A fitted model's guesses for possibly hypothetical materials:

| Crystal | Theory | Remark | Valence-band edge of the film above that of the substrate [eV] |
|---|---|---|---|
| tetragonal Pr<sub>2</sub>O<sub>2</sub>Te (101) on a cubic OsSi (110) substrate | ML-r²SCAN+rVV10 with HSE06 band edges | 4f levels left out | -0.76 |